Approximate values: calculated results with some random noise added.

The approximate HSE number for the conduction band lineup (Si0.75Ge0.25 measured from Si) of the interface of Si0.75Ge0.25 on Si(001) (remark: the alloy is an ordered stand-in) is about -0.1 eV.
The predicted relative energy (substituting for Ga in atomic layer 3 of GaN, vs. main interface site) for a substitutional Fe impurity (Al or Ga site) at the Al0.25Ga0.75N/GaN(0001) interface (2.85×10¹⁴ per cm²), using approximate r²SCAN, is about 0.02 eV.
Estimated metastable charge-state transition level (-4/-3) referenced to the VBM for a defect pair of germanium at the lanthanum position and fluorine at the oxygen position in A-La2O3 (approximate r²SCAN): 3.40 eV.
The charge-state transition level (-1/0) under the CBM that approximate HSE assigns to Sr on Hf's site next to Y on Hf's site in HfZrO4 (Pc, an ordered alloy) is about 4.8 eV.
When the Mo Σ5(310) GB with interstitial C (site 1) and substitutional C (compressed site) is treated with approximate LDA (VASP, on a learned potential's structure, mesh ang: 48), the segregation energy per point defect is -1.79 eV.
